Estimated by a model fitted to DFT

4H-SiC, Mg_Si substitution next to a S_C substitution; ML-HSE06; reaction energy gain for Mg_Si(-2) + S_C(+2) → Mg_Si–S_C(0) 2.67 eV
monoclinic HfO2, Y occupying one Hf site immediately neighbouring the N_i defect; ML-estimated HSE06; energy gain upon Y_Hf(-1) + N_i(+1) → Y_Hf–N_i(0) 0.56 eV